Estimates, from a fitted model

# ML-estimated band gap [eV]; ML-estimated bulk modulus B [GPa]; ML-estimated Debye temperature [K]
BiI0.29Br0.71: 0.18, 19.6, 108
AgMn0.06Co0.94BO3: 2.52, 109, 343
SrAg2SnSe4: 1.23, 36.7, 164
BaCdCu$_2$Se$_3$S: 1.33, 50, 213
MnC2S1.2O0.8N2 (space group No. 12): 4.30, 24.1, 264
Ca$_3$Ga$_3$Ge$_2$O$_{14}$Ta: 4.80, 111, 395
Ca$_3$Er$_2$N$_4$: 2.13, 105, 428
NiBr$_2$O$_6$: 3.88, 32.0, 288